Surrogate-model predictions for known or invented materials (not first-principles results).

compound, symmetry, method, birefringence at long wavelengths
AuAlSiO4, R3c, ML-r²SCAN shifted to the HSE06 gap, 0.03
BiIn3Se6, No. 1, ML-r²SCAN shifted to the HSE06 gap, 0.17
Be2H16N5O9Re7, No. 4, ML-r²SCAN+rVV10 shifted to the HSE06 gap, 0.19
Na5O6Pu, No. 12, ML-r²SCAN shifted to the HSE06 gap + spin-orbit coupling, 0.012
Hg3Mg3Sr10Te16, No. 14, ML-r²SCAN+rVV10 shifted to the HSE06 gap, 0.06
HfNaS4, No. 15, ML-r²SCAN+rVV10 shifted to the HSE06 gap, 0.4
F11H2KZr2, No. 2, ML-r²SCAN shifted to the HSE06 gap, 0.03
BeK2S2, No. 72, ML-r²SCAN+rVV10 shifted to the HSE06 gap, 0.05